A fitted model's guesses.

We ran ML-r²SCAN+rVV10 on the (210) surface of Cr₄ScCuS₈ (F4̄3m) and found that its VBM depth below vacuum is 5.4 eV.
When the (010) surface of germanium diarsenide (Pna2₁) is calculated with ML-r2SCAN, the VBM depth below vacuum is 5.3 eV.
We ran ML-r²SCAN+rVV10 on the (11-1) surface of Cs4US5 (P-1) and found that its VBM depth below vacuum is 3.8 eV.
We ran ML-r2SCAN on the (112̄0) surface of SnZr₂Al₂Si₂O₁₃ (P312) and found that its VBM depth below vacuum is 7.4 eV.
When the (101) surface of HgGa₄Cd₃Te₁₀ (P2₁) is calculated with ML-r²SCAN+rVV10, the VBM depth below vacuum is 5.4 eV.
When the (101̄) surface of BeCd₂Hg₂Se₅ (C2) is calculated with ML-r²SCAN+rVV10, the VBM depth below vacuum is 5.8 eV.
When the (110) surface of Ba2DyOsO6 (P4/mcc) is calculated with ML-r2SCAN (remark: 4f levels left out), the VBM depth below vacuum is 3.6 eV.
When the (0001) surface of CsK2PrSb2O6 (P-3m1) is calculated with ML-r²SCAN+rVV10 (remark: 4f levels left out), the VBM depth below vacuum is 4.0 eV.
When the (114) surface of Nb₂MgSeO₈ (I4̄m2) is calculated with ML-r2SCAN, the VBM depth below vacuum is 7.3 eV.
When the (100) surface of silver selenate (P2₁/c) is calculated with ML-r²SCAN+D4, the VBM depth below vacuum is 6.4 eV.
When the (01-15) surface of Sr2Mg2As2Te (R-3m) is calculated with ML-r²SCAN+rVV10, the VBM depth below vacuum is 4.1 eV.
When the (0001) surface of LuMg2Cr3S8 (R-3m) is calculated with ML-r²SCAN+rVV10, the VBM depth below vacuum is 4.7 eV.